Machine-learning estimates for real and hypothetical materials (not calculations)

| Crystal | Symmetry | Case | Theory | Formation energy [eV] |
|---|---|---|---|---|
| PbBi2Ta2O9 | Cmcm | neutral O monovacancy, oxygen-rich environment | ML-GGA-PBEsol | 3.91 |
| La2Te3O12 | C2/m | neutral O monovacancy, oxygen-rich environment | ML-r2SCAN meta-GGA | 1.81 |
| ScIrCa | Pnma | neutral Sc monovacancy, scandium-rich environment | ML-r2SCAN meta-GGA | 2.64 |
| Ca4Si3O10 | Pbca | neutral O vacancy, O-rich | ML-r2SCAN meta-GGA | 5.85 |
| HoSiSb | F-43m | neutral Ho vacancy, Ho-rich | ML-r2SCAN meta-GGA | 3.83 |
| Tl3USn2Se6 | C2/m | neutral U monovacancy, uranium-rich environment | ML-r²SCAN+rVV10 | 6.24 |
| La3Co3O11 | Pn-3 | neutral O monovacancy, oxygen-rich environment | ML-r2SCAN meta-GGA | 0.34 |
| BaSrAuAl | R3m | neutral Ba vacancy, Ba-rich | ML-r2SCAN meta-GGA | 1.93 |
| Ge2TeS6 | Cc | neutral S vacancy, S-rich | ML-r2SCAN meta-GGA | 0.67 |
| Ca3Mn2Cr12Sn4O33 | C2/m | neutral O monovacancy, oxygen-rich environment | ML-r2SCAN meta-GGA | 3.79 |
| erbium ferrite orthoferrite | - | neutral Er monovacancy, erbium-rich environment | ML-r2SCAN meta-GGA | 12.42 |
| Pt3In2P2 | R-3m | neutral P vacancy, P-rich | ML-r2SCAN meta-GGA | 1.57 |